Machine-learning estimates, not calculations

Task: estimate the surrogate r2SCAN+rVV10 result for P63/mmc Lu(10-11) on P63/mmc Nb2GaC(10-10).
Answer: work of separation W_sep 2.74 J/m2

Q: What does surrogate r2SCAN+rVV10 give for Pm-3m HfIr3(100) on Fddd RuAl2(001) (remark: this method failed a lab check: work of separation)?
A: The work of separation W_sep is 4.81 J/m2.

Q: What does surrogate r2SCAN+rVV10 give for cubic ThN(111) on a cubic Ca(110) substrate?
A: The work of separation W_sep is 1.74 J/m2.

Task: estimate the surrogate r2SCAN+rVV10 result for CuAu(101) on LiYF4(101) (scheelite structure) (remark: this method failed a lab check: a work of adhesion's change between two substrates).
Answer: work of separation W_sep 0.49 J/m2

Q: What does surrogate r2SCAN+rVV10 give for tetragonal Pd₄S(001) on a cubic BaSe(100) substrate (remark: this method failed a lab check: work of separation)?
A: The work of separation W_sep is 1.42 J/m2.

Task: estimate the surrogate r2SCAN+rVV10 result for tetragonal PdHg(101) on an orthorhombic K₂PtS₂(001) substrate (remark: this method failed a lab check: work of separation).
Answer: work of separation W_sep 0.42 J/m2

Q: What does surrogate r2SCAN+rVV10 give for delafossite PtCoO₂(01-12) on an orthorhombic PdP₂O₆(010) substrate (remark: this method failed a lab check: work of separation)?
A: The work of separation W_sep is 0.76 J/m2.

Q: What does surrogate r2SCAN+rVV10 give for L12 ThRh₃(111) on a monoclinic MoO₂(010) substrate?
A: The work of separation W_sep is 2.51 J/m2.

Q: What does surrogate r2SCAN+rVV10 give for cubic AlP(110) on a cubic FeS₂(100) substrate?
A: The work of separation W_sep is 1.17 J/m2.

Q: What does surrogate r2SCAN+rVV10 give for orthorhombic CaAg(001) on a hexagonal GaN(10-10) substrate (remark: this method failed a lab check: work of separation)?
A: The work of separation W_sep is 2.01 J/m2.

Q: What does surrogate r2SCAN+rVV10 give for trigonal Ag₂F(10-10) on a cubic ZnS(110) substrate (remark: this method failed a lab check: work of separation)?
A: The work of separation W_sep is 0.86 J/m2.

Q: What does surrogate r2SCAN+rVV10 give for α-Pa(110) on an orthorhombic Sb₂S₃(100) substrate (remark: this method failed a lab check: work of separation)?
A: The work of separation W_sep is 3.29 J/m2.

Q: What does surrogate r2SCAN+rVV10 give for MoSi2-type TaNi₂(112) on a cubic DyH₂(111) substrate?
A: The work of separation W_sep is 2.73 J/m2.

Q: What does surrogate r2SCAN+rVV10 give for cubic YPd₃(110) on a cubic Cs₂TeCl₆(110) substrate (remark: this method failed a lab check: work of separation)?
A: The work of separation W_sep is 2.14 J/m2.

Task: estimate the surrogate r2SCAN+rVV10 result for Ca(001) on TaN(11−20) (ε-TaN structure) (remark: this method has passed no lab check, and failed one on pairs that react).
Answer: work of separation W_sep 2.2 J/m2

Q: What does surrogate r2SCAN+rVV10 give for tetragonal Pd₄S(100) on a trigonal V₆C₅(0001) substrate?
A: The work of separation W_sep is 4.52 J/m2.

Q: What does surrogate r2SCAN+rVV10 give for P4/mbm Nb3Si2(111) on P-3m1 HfS2(0001) (remark: this method failed a lab check: work of separation)?
A: The work of separation W_sep is 1.21 J/m2.

Q: What does surrogate r2SCAN+rVV10 give for I4/mcm Ta2Ni(110) on Pm-3m HfIr3(111)?
A: The work of separation W_sep is 5.77 J/m2.

Q: What does surrogate r2SCAN+rVV10 give for hexagonal LiO(0001) on an orthorhombic Ag₂SeO₄(001) substrate?
A: The work of separation W_sep is 0.81 J/m2.

Q: What does surrogate r2SCAN+rVV10 give for orthorhombic Ta₃S₂(010) on a hexagonal Hf₅Ge₃(10-10) substrate?
A: The work of separation W_sep is 2.1 J/m2.

Task: estimate the surrogate r2SCAN+rVV10 result for fcc Al(111) on a CsCl-type ThTe(110) substrate.
Answer: work of separation W_sep 1.58 J/m2

Q: What does surrogate r2SCAN+rVV10 give for fcc Pb(111) on a cubic YPt₃(100) substrate?
A: The work of separation W_sep is 2.9 J/m2.

Q: What does surrogate r2SCAN+rVV10 give for hexagonal NbB₂(10-11) on a hcp Lu(10-10) substrate?
A: The work of separation W_sep is 3.42 J/m2.

Q: What does surrogate r2SCAN+rVV10 give for orthorhombic BaZnOS(110) on a cubic KZnF₃(100) substrate?
A: The work of separation W_sep is 1.13 J/m2.

Task: estimate the surrogate r2SCAN+rVV10 result for Chevrel-phase Mo₃Te₄(10-11) on a hexagonal Tm(0001) substrate.
Answer: work of separation W_sep 2.49 J/m2

Q: What does surrogate r2SCAN+rVV10 give for tetragonal BaSrTi₂O₆(110) [perovskite (100)] on a rock-salt LiF(100) substrate?
A: The work of separation W_sep is 1.33 J/m2.

Q: What does surrogate r2SCAN+rVV10 give for the zabuyelite-structured Li₂CO₃(001)–Pt(111) interface (remark: this method failed a lab check: a work of adhesion's change between two substrates)?
A: The work of separation W_sep is 0.55 J/m2.

Task: estimate the surrogate r2SCAN+rVV10 result for rock-salt ErAs(100) on a cubic CaO(100) substrate (remark: this method failed a lab check: work of separation).
Answer: work of separation W_sep 0.59 J/m2

Q: What does surrogate r2SCAN+rVV10 give for orthorhombic SiS₂(100) on a hexagonal LiO(0001) substrate?
A: The work of separation W_sep is 0.23 J/m2.

Q: What does surrogate r2SCAN+rVV10 give for Pm-3m FeCo(110) on R-3m RbDyS2(0001) (remark: this method failed a lab check: work of separation)?
A: The work of separation W_sep is 0.39 J/m2.

Task: estimate the surrogate r2SCAN+rVV10 result for cubic PtAl(110) on an orthorhombic Ag₂SeO₄(011) substrate (remark: this method failed a lab check: work of separation).
Answer: work of separation W_sep 2.16 J/m2

Q: What does surrogate r2SCAN+rVV10 give for MAX-phase Ti₂GaN(0001) on an orthorhombic CsO(011) substrate (remark: this method failed a lab check: work of separation)?
A: The work of separation W_sep is 0.39 J/m2.